Surrogate-model predictions

ML-r2SCAN+rVV10 gives Na2Te(111) on a Ba2TiSi2O8(100) substrate an ideal work of separation of 0.56 J/m^2.
ML-r2SCAN+rVV10 predicts that Fd-3m YPt2(110) on F-43m AlP(110) (remark: this method failed a lab check: work of separation) has an ideal work of separation of 2.33 J/m^2.